Neural-network predictions (not simulated directly)

When Ta2FePt (#123) is calculated with ML-DFT-r2SCAN, the average elastic wave velocity vm is 2.5 km/s.
We ran ML-DFT-r2SCAN on Ba2Ir5Si4 (#12) and found that its ratio of absorption cross-section to particle volume for a small sphere suspended in water at wavelengths of 400 to 700 nm is 17 μm²/μm³.
When HfPd12Sn3 (#123) is calculated with ML-DFT-r2SCAN, the ratio of absorption cross-section to particle volume for a small sphere suspended in water at wavelengths of 700 to 1350 nm is 2.9 μm²/μm³.
We ran ML-r2SCAN+rVV10 on MgInTePbCl7 (P21) and found that its estimated direct gap Eg,dir with spin-orbit coupling included is 2.6 eV.
We ran ML-r2SCAN+U on Ni6MnO8 (#225) and found that its phonon zero-point energy EZP is 66 meV/atom.
We ran ML-DFT-r2SCAN on LiGa2PN4 (#121) and found that its r²SCAN energy gap without spin-orbit interaction is 3.4 eV.
When CsNaCdBr4 (#11) is calculated with ML-r2SCAN+SOC, the spin splitting ΔEVB is 0.0 meV.
We ran ML-r2SCAN+rVV10 on Na2HfS3 (Fddd) and found that its vibrational Helmholtz energy A_vib at 600 K is -134 meV/atom.